# A fitted model's guesses for possibly hypothetical materials (not calculations)

| Compound | Functional | Remark | Electron barrier height [eV] |
|---|---|---|---|
| a-Hf0.9Si0.1O2/SiGe insulator-semiconductor interface | ML-r2SCAN with hybrid band edges | a learned potential made the glass; this method failed a lab check | 2.14 |